Estimates from a network trained on simulations for possibly hypothetical materials (not calculations).

formula & symmetry & case & theory & surface energy per unit area [J m⁻²] \\
\hline
(111) Cs$_3$Gd$_2$Cd$_6$Au$_7$ surface & P-42m & - & ML-r2SCAN & 0.47 \\
(061) SrAl surface & Cmcm & - & ML-r2SCAN & 0.63 \\
Nb5Ge3C & P63/mcm & (10-10) surface & ML-PBEsol & 2.22 \\
(011) CoZn$_2$In surface & Pnma & - & ML-r2SCAN & 1.02 \\